Estimates for ideal, clean interfaces

When Sb(0001) on V2C(111) (ζ-Fe2N structure) is calculated with ML-estimated r2SCAN+rVV10 (remark: this method has passed no lab check, and failed one on pairs that react), the interfacial cleavage energy is 1.9 J/m².

When KSmS2(10-14)/BaMgF4(010) is calculated with ML-estimated r2SCAN+rVV10, the work of separation (WoS) is 0.7 J/m².

We ran ML-estimated r2SCAN+rVV10 on YPd3(110)/Ti3AlN(110) and found that its work of separation (WoS) is 5.08 J/m².

When MnPt(101)/NbBO4(110) is calculated with ML-estimated r2SCAN+rVV10 (remark: this method failed a lab check: work of separation), the work of separation (WoS) is 1.68 J/m².

When Ag2BaS2(10-11)/InP(100) is calculated with ML-estimated r2SCAN+rVV10, the work of separation (WoS) is 0.9 J/m².

When the W5Si3(101) (W5Si3 type)/Ag(001) interface is calculated with ML-estimated r2SCAN+rVV10 (remark: this method has passed no lab check, and failed one on pairs that react), the interfacial cleavage energy is 2.5 J/m².

We ran ML-estimated r2SCAN+rVV10 on MgAu(110)/Ag2GeS3(100) (remark: this method failed a lab check: work of separation) and found that its work of separation (WoS) is 0.94 J/m².

We ran ML-estimated r2SCAN+rVV10 on BaO2(110)/CuAlS2(101) and found that its work of separation (WoS) is 0.73 J/m².

When CoSi2(110)/LuIr2(111) is calculated with ML-estimated r2SCAN+rVV10, the work of separation (WoS) is 4.31 J/m².

When ZrGe2(001)/Ti5Si3(10-10) is calculated with ML-estimated r2SCAN+rVV10, the work of separation (WoS) is 3.6 J/m².

When HfMo2(100)/Gd3BiO3(100) is calculated with ML-estimated r2SCAN+rVV10 (remark: this method failed a lab check: work of separation), the work of separation (WoS) is 2.92 J/m².

We ran ML-estimated r2SCAN+rVV10 on Sm2O2S(01-11)/tetragonal ZrO2(001) and found that its work of separation (WoS) is 1.28 J/m².

When the YB-terminated YB2(11−21) (aluminium diboride type)/Pt3Sn(111) interface is calculated with ML-estimated r2SCAN+rVV10 (remark: this method has passed no lab check, and failed one on pairs that react), the interfacial cleavage energy is 3.27 J/m².

When I-42d ZnSnP2(100) on Pnma SrSnO3(010) is calculated with ML-estimated r2SCAN+rVV10, the work of separation (WoS) is 1.01 J/m².

We ran ML-estimated r2SCAN+rVV10 on the TiSi2(111) (C54 structure)/Ca(111) interface (remark: this method has passed no lab check, and failed one on pairs that react) and found that its interfacial cleavage energy is 1.96 J/m².

We ran ML-estimated r2SCAN+rVV10 on Pd7Se2(001)/Cs2TeBr6(111) (remark: this method failed a lab check: work of separation) and found that its work of separation (WoS) is 0.51 J/m².

We ran ML-estimated r2SCAN+rVV10 on the WB(112) (α-MoB type)/Mg(0001) interface (remark: this method has passed no lab check, and failed one on pairs that react) and found that its interfacial cleavage energy is 2.37 J/m².

We ran ML-estimated r2SCAN+rVV10 on the Ta-terminated TaB2(0001) (aluminium diboride type)/Ni(001) interface (remark: this method has passed no lab check, and failed one on pairs that react) and found that its interfacial cleavage energy is 5.43 J/m².

We ran ML-estimated r2SCAN+rVV10 on P41212 SiO2(100) on Pnna GeAsSe(001) and found that its work of separation (WoS) is 0.14 J/m².

We ran ML-estimated r2SCAN+rVV10 on the CaMoO4(112) (scheelite type)/Ca(001) interface (remark: this method failed a lab check: a work of adhesion's change between two substrates) and found that its interfacial cleavage energy is 1.59 J/m².

When Ta3Al2C(110)/OsSi(110) is calculated with ML-estimated r2SCAN+rVV10 (remark: this method failed a lab check: work of separation), the work of separation (WoS) is 4.72 J/m².

When CoSi2(110)/Pd16S7(110) is calculated with ML-estimated r2SCAN+rVV10, the work of separation (WoS) is 3.08 J/m².

When R-3m PtCoO2(0001) on Cmcm CaAg(111) is calculated with ML-estimated r2SCAN+rVV10, the work of separation (WoS) is 4.28 J/m².

When WC(11-20)/NdHg(100) is calculated with ML-estimated r2SCAN+rVV10, the work of separation (WoS) is 3.38 J/m².

We ran ML-estimated r2SCAN+rVV10 on Pa-3 PtAs2(100) on Fm-3m CaSe(100) and found that its work of separation (WoS) is 0.58 J/m².

When Fm-3m LaH2(110) on Fm-3m PtSn2(111) is calculated with ML-estimated r2SCAN+rVV10, the work of separation (WoS) is 1.44 J/m².

We ran ML-estimated r2SCAN+rVV10 on NbP(001)/RuSb2(010) (remark: this method failed a lab check: work of separation) and found that its work of separation (WoS) is 2.69 J/m².

When PtGe(011)/Ge(111) is calculated with ML-estimated r2SCAN+rVV10 (remark: this method failed a lab check: work of separation), the work of separation (WoS) is 1.86 J/m².

When CaGeN2(001)/MgIn2S4(100) is calculated with ML-estimated r2SCAN+rVV10, the work of separation (WoS) is 1.89 J/m².

When InSiTe3(0001)/KErS2(0001) is calculated with ML-estimated r2SCAN+rVV10, the work of separation (WoS) is 0.3 J/m².

When Zr(10-10)/LaMg2(111) is calculated with ML-estimated r2SCAN+rVV10, the work of separation (WoS) is 2.46 J/m².

We ran ML-estimated r2SCAN+rVV10 on HfIr3(100)/Si(100) (remark: this method failed a lab check: work of separation) and found that its work of separation (WoS) is 5.98 J/m².